Neither calculated nor measured, every value below is a machine-learned model's estimate of what the named method would find. Some random noise has been added.

ML-predicted r2SCAN+rVV10 predicts the relaxed work of separation for In(101) deposited over a sheet density of 3.0e14 Cl atoms per cm² on NiSi(011) (remark: this method has passed no lab check, and failed one on pairs that react) to be 1.4 J m-2.
We consider Pt(001) bonded to HfSiO<sub>4</sub>(100) with 13.6 atoms/nm² of B in between (remark: not checked against measurements), for which the ML-predicted r2SCAN interfacial work of separation is 0.98 J m-2.
With exchange and correlation described by ML-predicted r2SCAN+rVV10, the relaxed work of separation (cost per unit area of detaching the film, with the impurity on the more favourable face) for Rh(111) on KTaO<sub>3</sub>(110) with H impurities at 8.9e14 cm⁻² between them (remark: this method failed a lab check: a work of adhesion's change between two substrates) is 0.9 J m-2.
We consider Be(0001)/Ti-ended TiB<sub>2</sub>(0001) with S at an areal density of 4.7 nm^-2 between film and substrate (remark: this method has passed no lab check, and failed one on pairs that react), for which the ML-predicted r2SCAN+rVV10 relaxed work of separation (cost per unit area of detaching the film, with the impurity on the more favourable face) is 0.9 J m-2.
For Zn(0001) bonded to Li<sub>2</sub>O(110) with B at a dose of 8.5e14 cm^-2 in between (remark: not checked against measurements), the impurity-modified work of separation expected from ML-predicted r2SCAN is 0.77 J m-2.
The interfacial work of separation that ML-predicted r2SCAN+rVV10 assigns to Sn(100) on V-ended V<sub>2</sub>AlC(0001) with 11.3 atoms of Cl per square nanometre trapped beneath the film (remark: this method has passed no lab check, and failed one on pairs that react) is 0.8 J m-2.
ML-predicted r2SCAN+rVV10 relaxed work of separation (cost per unit area of detaching the film, with the impurity on the more favourable face) for the Pd(111)/Ti-ended TiB<sub>2</sub>(0001) interface after the addition of 5.4 atoms/nm² of F (remark: this method has passed no lab check, and failed one on pairs that react): about 2.7 J m-2.
Estimated relaxed work of separation (cost per unit area of detaching the film, with the impurity on the more favourable face) for the Al<sub>3</sub>Sc(111)/ZrC(001) stack with 6.8e14 atoms/cm² of H between the layers (remark: not checked against measurements) (ML-predicted r2SCAN): about 1.4 J m-2.
For a system consisting of Re(0001) on rutile-type TiO<sub>2</sub>(101) with 1.1e15 F atoms per square centimetre between them (remark: not checked against measurements), the ML-predicted r2SCAN work of separation (relaxed, with the impurity staying on whichever surface gives the lower energy) is 0.7 J m-2.
Going by ML-predicted r2SCAN, the relaxed work of separation for Al(111) on TaB(111) with 1.4e15 atoms/cm² of B between them (remark: not checked against measurements) should be 2.48 J m-2.
For the relaxed work of separation (cost per unit area of detaching the film, with the impurity on the more favourable face) for the Sn(100)/BaO(001) interface after the addition of C at 2.2 atoms per nm² (remark: this method failed a lab check: a work of adhesion's change between two substrates), the ML-predicted r2SCAN+rVV10 value is about 0.9 J m-2.
According to ML-predicted r2SCAN+rVV10, the relaxed work of separation (cost per unit area of detaching the film, with the impurity on the more favourable face) for the In(101)-on-Mo-ended Mo<sub>2</sub>B(001) interface carrying 6.0e14 atoms/cm² of N (remark: this method has passed no lab check, and failed one on pairs that react) equals 1.3 J m-2.
Within the ML-predicted r2SCAN+rVV10 approximation, the interfacial work of separation (both surfaces relaxed, impurity retained by the one that binds it more strongly) for ThO<sub>2</sub>(111) coated with Co(0001), with 6.3e14 atoms/cm² of N at the boundary (remark: this method failed a lab check: a work of adhesion's change between two substrates) takes the value about 0.8 J m-2.
Based on ML-predicted r2SCAN, the relaxed separation work (lower of the values for leaving the impurity on the film or on the substrate) for the Pt<sub>3</sub>Sn(111)/AlF<sub>3</sub>(01-12) interface after the addition of 11.1 B atoms per square nanometre (remark: not checked against measurements) is estimated at about 0.13 J m-2.
Estimated impurity-modified work of separation for Os(0001) deposited over Si at a dose of 5.6e14 cm^-2 on CaF<sub>2</sub>(111) (remark: not checked against measurements) (ML-predicted r2SCAN): 0.28 J m-2.
At the ML-predicted r2SCAN level, the impurity-modified work of separation for the Ni(111)-on-WO<sub>3</sub>(010) interface carrying N at 0.38 monolayer coverage (remark: not checked against measurements) is about 0.2 J m-2.
Note that the ML-predicted r2SCAN work of separation for Rh(111) on WO<sub>3</sub>(010) with a sheet density of 9.9e14 F atoms per cm² trapped beneath the film (remark: not checked against measurements) is about 0.22 J m-2.
